## ZrSiSe(001) (P4/nmm)/Pd$_4$S(001) (P$\bar{4}$2$_1$c) junction
ML-r²SCAN+rVV10 results
ΔΦ (film relative to the substrate): 0.17 eV

## rhombohedral calcium titanium oxide (CaTiO$_3$) in R$\bar{3}$, rhombohedral, Cu$_{\mathrm{i}}$
ML-r²SCAN, against HSE06's band edges results
distance of the deepest charge transition level from the closer band edge: 2.37 eV

## tetragonal Cu$_6$MnV in P4/mmm, tetragonal
ML-DFT (r2SCAN) results
transverse elastic wave velocity v$_t$: 2.66 km/s

## tetragonal Be$_3$NiY$_4$ in I$\bar{4}$2m, tetragonal
ML-DFT (r2SCAN) results
CIELAB lightness L*: 78.1

## triclinic C$_{19}$H$_{24}$Cs$_4$O$_2$ in P1, triclinic
ML-r²SCAN+rVV10 results
pressure coefficient of the band gap dE_g/dP: 35 meV/GPa

## rhombohedral Ba$_4$P$_2$PdAu in R$\bar{3}$m, rhombohedral
ML-DFT (r2SCAN) results
spectral reflectance R(λ) at 650 nm: 37.3 %

## trigonal In$_2$Nb$_3$HfO$_2$ in P3m1, trigonal
ML-DFT (r2SCAN) results
Young's modulus: 169 GPa

## hexagonal AlNiCe in P$\bar{6}$2m, hexagonal
ML-DFT (r2SCAN) results
Im ε$_{inter}$ at ħω = 0.75 eV: 46.7

## film of Cr$_2$AlC(10$\bar{1}$0) (P6$_3$/mmc) on SiB$_3$(110) (Imma)
ML-r²SCAN+rVV10 with HSE06 band edges results
remark: this method failed a lab check
φ$_{Bp}$: 1.19 eV

## Zn4SeS3 in R3m
ML-r²SCAN+rVV10 results
isochoric specific heat capacity (298 K): 0.420 J/g·K

## monoclinic NiZr$_3$Si$_3$ in C2/m, monoclinic, neutral V$_{\mathrm{Ni}}$, in the nickel-rich limit
ML-DFT (r2SCAN) results
net magnetic moment change Δμ: 0.00 μ_B

## Cd8S7Se in F-43m
ML-r²SCAN+rVV10 shifted to the HSE06 gap results
refractive index n (λ → ∞): 2.32

## monoclinic Ta$_5$Sc$_4$CuO$_{20}$ in P2/c, monoclinic
ML-DFT (r2SCAN) results
energy gain of the FM state over the most stable alternative spin configuration: -5 meV per magnetic atom

## monoclinic In$_2$Fe$_3$Mn in C2/c, monoclinic
ML-DFT (r2SCAN) results
energy gain of the FM state over the most stable alternative spin configuration: 11 meV per magnetic atom

## LiMg10Al3Ga4 in C2
ML-DFT (r2SCAN) results
density of states at the Fermi energy: 0.332 per eV per atom

## triclinic CaSi$_3$Ni$_2$F$_{18}$ in P$\bar{1}$, triclinic, temperature: 300 K
ML-DFT (r2SCAN) results
median relaxation time of heat-carrying phonons: 4.4 ps

## GaAs/Hg$_{0.125}$Mg$_{0.875}$Se$_{0.375}$Te$_{0.625}$ heterostructure on InSb(110)
ML-HSE06 + spin-orbit coupling results
estimated band gap of the second layer: 1.38 eV

## Ti4Mn6Se13 in Imm2
ML-DFT (r2SCAN) results
crystal binding energy relative to isolated atoms: 4.14 eV/atom

## monoclinic ordered BaTe$_{0.75}$S$_{0.25}$ in P2/c, monoclinic
ML-r²SCAN+rVV10 and r²SCAN results
polaron binding energy for holes: 48 meV

## trigonal MnWSi in P3$_2$12, trigonal
ML-DFT (r2SCAN) results
DOS(E$_F$) (with SOC): 0.495 per eV per atom

## Mg31CuO32 in Pm-3m
ML-hybrid DFT (HSE06) results
index of refraction (n): 1.73

## hexagonal Bi$_3$Zr$_5$S in P6$_3$/mcm, hexagonal
ML-DFT (r2SCAN) results
spectral reflectance R(λ) at 450 nm: 44.6 %

## SnHf$_3$C$_2$ MAX phase, neutral V$_{\mathrm{Sn}}$, in the tin-rich limit
ML-DFT (r2SCAN) results
net magnetic moment change Δμ: 0.00 μ_B

## CuNbF6 in P21
ML-DFT (r2SCAN) results
estimated smallest direct band-gap energy E$_g$,dir: 0.98 eV